At the ML-DFT-HSE06 level, CaZrTeO6 in P312 shows an estimated E_gap of 4.61 eV.
According to ML-DFT-HSE06, CsRbZn2Cl6 in Pmn21 has an estimated E_gap of 5.48 eV.
According to ML-DFT-HSE06, Rb4HfSe4 in #137 has an estimated E_gap of 3.58 eV.
According to ML-DFT-HSE06, Tb(ZrO3)F in #11 (remark: 4f levels left out) has an estimated E_gap of 5.73 eV.
At the ML-DFT-HSE06 level, C30H26CrN4O4 in P-1 shows an estimated E_gap of 3.04 eV.
According to ML-GW (G₀W₀@r2SCAN), Ac3BSe6 in #36 has an estimated E_gap of 3.05 eV.
According to ML-GW (G₀W₀@r2SCAN), Cu2AgAuSe2 in #214 has an estimated E_gap of 0.73 eV.
According to ML-DD-r2SCANH with spin-orbit coupling, Sr4Sn3O10 in #64 has an estimated E_gap of 5.51 eV.
According to ML-DFT-HSE06, CsSiPH2O4 in #62 has an estimated E_gap of 7.25 eV.
According to ML-DFT-HSE06, RbInMnF6 in F-43m has an estimated E_gap of 3.80 eV.
According to ML-HSE06+D3, (CH3NH3)2AlBr4 in #64 has an estimated E_gap of 5.31 eV.
According to ML-DFT-HSE06, Y3Hf3Tl4Ag3S14 in #4 has an estimated E_gap of 1.93 eV.
According to ML-DFT-HSE06, Zr2O3Te in #54 has an estimated E_gap of 1.56 eV.
According to ML-DFT-HSE06, zinc cyanamide in #7 has an estimated E_gap of 4.61 eV.
According to ML-DFT-HSE06, Y5Ga7O18 in P2221 has an estimated E_gap of 5.08 eV.
At the ML-DFT-HSE06 level, VPt3F14 in #150 shows an estimated E_gap of 1.84 eV.